# Machine-learning estimates for real and hypothetical materials

When DyHS [#194] is calculated with ML-r²SCAN, the hole mass is 0.4 m_e.
We ran ML-r²SCAN+rVV10 on FrK2CdBr5 [Immm] and found that its hole mass is 1.8 m_e.
We ran ML-r²SCAN on CaPtO2 [C222] and found that its hole mass is 1.2 m_e.
We ran ML-r²SCAN on V3Ga3Si3O13 [#35] and found that its hole mass is 21 m_e.
When cuspidine-type Nd4Ga2O9 is calculated with ML-r²SCAN, the hole mass is 10 m_e.
When ordered K0.5Na0.5GaBr4 [#148] is calculated with ML-r²SCAN+rVV10, the hole mass is 7 m_e.
When Ba3MgH8 [#186] is calculated with ML-r²SCAN, the hole mass is 1.4 m_e.
We ran ML-r²SCAN on Bi3Ga5ZrO14 [#150] and found that its hole mass is 2.7 m_e.
When CrMo3Br2N6F20 [#71] is calculated with ML-r²SCAN+U, the hole mass is 15 m_e.
We ran ML-r²SCAN on NbInTe16O37 [#109] and found that its hole mass is 6 m_e.
When MnNb3(BiO4)6 [#1] is calculated with ML-r²SCAN+U, the hole mass is 8 m_e.
We ran ML-r²SCAN on In2Sn2Ge2O7 [#147] and found that its hole mass is 1.1 m_e.